Machine-learning estimates, not calculations

TmNiSb(110) (F-43m)/SiSe2(010) (Ibam) | ML-r2SCAN+rVV10 | work of separation 0.85 J/m2
Mg(0001) (P63/mmc)/ThS2(001) (Pnma) | ML-r2SCAN+rVV10 (remark: this method failed a lab check: work of separation) | work of separation 0.84 J/m2
LaZn5(11-21) (P6/mmm)/KPrTe2(10-14) (R-3m) | ML-r2SCAN+rVV10 (remark: this method failed a lab check: work of separation) | work of separation 0.94 J/m2
CoB(001) (Pnma)/RbTmO2(0001) (R-3m) | ML-r2SCAN+rVV10 (remark: this method failed a lab check: work of separation) | work of separation 0.53 J/m2
Gd2BiO2(101) (I4/mmm)/ScSi(010) (Cmcm) | ML-r2SCAN+rVV10 | work of separation 1.63 J/m2
ZnF2(100) (P42/mnm)/TeO3(01-12) (R-3c) | ML-r2SCAN+rVV10 | work of separation 1.57 J/m2
Pd(111) on Al2SiO5(001) (andalusite structure) | ML-r2SCAN+rVV10 (remark: this method failed a lab check: a work of adhesion's change between two substrates) | work of separation 1.02 J/m2
Os(0001) on NbSi2(11−21) (C40 structure) | ML-r2SCAN+rVV10 (remark: this method has passed no lab check, and failed one on pairs that react) | work of separation 5.02 J/m2